Estimates for ideal, clean interfaces

P63/mmc Mg(10-10) on I4/mmm Pt2Si(101) / ML-estimated r2SCAN+rVV10 / interfacial work of separation 2.6 J m⁻²
Fm-3m Pd(110) on R-3m NaInSe2(10-14) / ML-estimated r2SCAN+rVV10 (remark: this method failed a lab check: work of separation) / interfacial work of separation 1.7 J m⁻²
TiSi2(010) (Cmcm)/ZnTe(110) stack / ML-estimated r2SCAN+rVV10 (remark: this method failed a lab check: work of separation) / interfacial work of separation 1.2 J m⁻²
hexagonal C(0001)/V3B4(110) stack / ML-estimated r2SCAN+rVV10 / interfacial work of separation 0.4 J m⁻²